Estimated by a model fitted to DFT

At the ML-estimated r²SCAN+rVV10 level, cubic BaZrO3(110) covered by half-Heusler TmNiSb(110) shows a work of separation (WoS) of 1.84 J/m^2.
At the ML-estimated r²SCAN+rVV10 level, P63mc ZnO(11-20) on Fm-3m TmN(100) shows a work of separation (WoS) of 1.42 J/m^2.